Machine-learning estimates, not calculations

zinc-blende AlAs, (Zn<sub>Al</sub> + N<sub>i</sub>) complex / ML-predicted HSE (remark: shallow levels aren't counted) / ε(0/−) − E<sub>v</sub> 0.96 eV